Crystal & Space group & System & Theory & Tensile surface stress averaged over directions [N/m] \\
\hline
SrMgIn2O5(111) surface & C2/m & - & ML-DFT (r2SCAN) & 1.2 \\
CaAu3Bi(001) surface & P4/nmm & - & ML-DFT (r2SCAN) & 0.8 \\
BiLiO2 & P21/m & (001) surface & ML-r2SCAN+rVV10 & 0.2 \\
SnTeS(100) surface & P21/c & - & ML-r2SCAN+rVV10 & 0.1 \\
Ta13W6Pb & P4/mmm & (201) surface & ML-DFT (r2SCAN) & 3.2 \\
Pt2AuB6 & P6/mmm & (10-10) surface & ML-DFT (r2SCAN) & 1.5 \\
La2ZnO4(001) surface & I4/mmm & - & ML-r2SCAN+U & 1.7 \\
TlAgZn14S16(10-2) surface & Cm & - & ML-DFT (r2SCAN) & 0.2 \\
HgZn2F6(0001) surface & P-31m & - & ML-DFT (r2SCAN) & -0.5 \\
Mo48H4Pd3Ru21(0001) surface & R-3m & - & ML-DFT (r2SCAN) & 1.8 \\
YMg2Pd4Al & R-3m & (0001) surface & ML-DFT (r2SCAN) & 1.2 \\
Co2CP(0001) surface & P63/mmc & - & ML-DFT (r2SCAN) & 2.9 \\
CaCu2Te2(100) surface & Pnma & - & ML-r2SCAN+rVV10 & -0.4 \\
Ba2Sr(BO3)2(01-15) surface & R-3m & - & ML-DFT (r2SCAN) & 0.2 \\
PrCo2P2(001) surface & I4/mmm & - & ML-DFT (r2SCAN) & 1.3 \\
LiCr2S4(01-12) surface & P3m1 & - & ML-DFT (r2SCAN) & 0.2 \\
CaY2Si2(103) surface & I4/mmm & - & ML-DFT (r2SCAN) & 0.7 \\
Sr4PNSe & Pc & (010) surface & ML-DFT (r2SCAN) & 0.2 \\
BaAgBi(11-20) surface & P63/mmc & - & ML-r2SCAN+rVV10 & 0.1 \\
elemental tantalum (Ta) & Fmmm & (001) facet & ML-DFT (r2SCAN) & 2.6 \\
HfAl4Si4 & P-3m1 & (10-11) surface & ML-DFT (r2SCAN) & 0.6 \\
YMgScCo2Sn3 & R-3m & (0001) surface & ML-DFT (r2SCAN) & 0.4 \\
HfLi2(100) surface & Fd-3m & - & ML-DFT (r2SCAN) & 0.7 \\
Cr3CoN(111) surface & Pm-3m & - & ML-DFT (r2SCAN) & 0.6 \\
Ti2In2N(10-17) surface & R-3m & - & ML-DFT (r2SCAN) & 1.6 \\
Cs3InSe3 & P21/c & (100) surface & ML-DFT (r2SCAN) & 0.2 \\
cerium scandate (CeScO3) & Pnma & (012) facet & ML-DFT (r2SCAN) & 1.0 \\
PrZn3Sn3(116) surface & I-4m2 & - & ML-DFT (r2SCAN) & 1.3 \\
Se3Pt(100) surface & P4/mmm & - & ML-DFT (r2SCAN) & 0.4 \\
SrSn2O3(210) surface & Pnma & - & ML-DFT (r2SCAN) & 0.1 \\
InZr2Te4(111) surface & C2/m & - & ML-DFT (r2SCAN) & 0.2 \\
Ba2Ni3O4Cl2(001) surface & I4/mmm & - & ML-DFT (r2SCAN) & 0.4 \\